Predictions of a model fitted to DFT for known or invented materials.

ML-r²SCAN run on O in Mo at 550 K finished: ΔG_seg at grain boundaries = -2.69 eV
ML-r²SCAN run on Zn in Ni at 850 K finished: ΔG_seg at grain boundaries = -0.17 eV
ML-r²SCAN run on Pt with In in solid solution (550 K) finished: ΔG_seg at grain boundaries = -0.18 eV
ML-r²SCAN run on Ag with O in solid solution (600 K) finished: ΔG_seg at grain boundaries = -0.36 eV
ML-r²SCAN run on Ag with Zr in solid solution (600 K) finished: ΔG_seg at grain boundaries = -0.14 eV
ML-r²SCAN run on Hf in Ag at 750 K finished: ΔG_seg at grain boundaries = -0.08 eV
ML-r²SCAN run on Ag with Hg in solid solution (400 K) finished: ΔG_seg at grain boundaries = -0.15 eV
ML-r²SCAN run on Al with Hf in solid solution (750 K) finished: ΔG_seg at grain boundaries = -0.32 eV
ML-r²SCAN run on Cl in Ag at 600 K finished: ΔG_seg at grain boundaries = -0.49 eV
ML-r²SCAN run on O in Ru at 700 K finished: ΔG_seg at grain boundaries = -1.44 eV
ML-r²SCAN run on Ta with F in solid solution (650 K) finished: ΔG_seg at grain boundaries = -1.42 eV
ML-r²SCAN run on Co with Cl in solid solution (850 K) finished: ΔG_seg at grain boundaries = -1.21 eV
ML-r²SCAN run on Os in Ni at 550 K finished: ΔG_seg at grain boundaries = -0.15 eV
ML-r²SCAN run on Cu with Tl in solid solution (850 K) finished: ΔG_seg at grain boundaries = -0.72 eV
ML-r²SCAN run on Co with Li in solid solution (900 K) finished: ΔG_seg at grain boundaries = -0.23 eV
ML-r²SCAN run on Mo in Rh at 600 K finished: ΔG_seg at grain boundaries = -0.16 eV
ML-r²SCAN run on Cd in hcp Co at 700 K finished: ΔG_seg at grain boundaries = -0.58 eV
ML-r²SCAN run on Pt with Co in solid solution (450 K) finished: ΔG_seg at grain boundaries = 0.04 eV
ML-r²SCAN run on B in Ru at 700 K finished: ΔG_seg at grain boundaries = -1.63 eV
ML-r²SCAN run on Ni with Ta in solid solution (500 K) finished: ΔG_seg at grain boundaries = -0.52 eV
ML-r²SCAN run on B in Ti at 550 K finished: ΔG_seg at grain boundaries = -0.40 eV
ML-r²SCAN run on Ti with Ru in solid solution (900 K) finished: ΔG_seg at grain boundaries = -0.53 eV
ML-r²SCAN run on Cu with Ba in solid solution (700 K) finished: ΔG_seg at grain boundaries = -2.29 eV
ML-r²SCAN run on Tc in Mo at 450 K finished: ΔG_seg at grain boundaries = -0.42 eV
ML-r²SCAN run on Al with Tl in solid solution (750 K) finished: ΔG_seg at grain boundaries = -0.74 eV
ML-r²SCAN run on Al with Re in solid solution (800 K) finished: ΔG_seg at grain boundaries = -0.29 eV
ML-r²SCAN run on Pt with Ir in solid solution (600 K) finished: ΔG_seg at grain boundaries = 0.05 eV
ML-r²SCAN run on In in Ag at 400 K finished: ΔG_seg at grain boundaries = -0.14 eV
ML-r²SCAN run on Al with Se in solid solution (850 K) finished: ΔG_seg at grain boundaries = -0.87 eV
ML-r²SCAN run on Cu with Mg in solid solution (600 K) finished: ΔG_seg at grain boundaries = -0.46 eV
ML-r²SCAN run on La in hcp Co at 700 K finished: ΔG_seg at grain boundaries = -1.80 eV
ML-r²SCAN run on Ag with Ga in solid solution (600 K) finished: ΔG_seg at grain boundaries = -0.19 eV